Machine-learning estimates, not calculations

compound & theory & work of interfacial separation [J m⁻²] \\
\hline
Pnma NaMgF3(101) on Cmc21 Ge2ON2(110) & ML-r2SCAN+rVV10 & 1.29 \\